{"compound": "Ba3W on amorphous HfO2", "method": "ML-r²SCAN", "remark": "a learned potential made the glass", "unrelaxed work of separation [J m⁻²]": 2.49}
{"compound": "crystalline Al₃Hf/HfO₂ stack, with 4.5 O/nm² at the interface", "method": "ML-r²SCAN", "remark": "a learned potential made the glass", "unrelaxed work of separation [J m⁻²]": 2.95}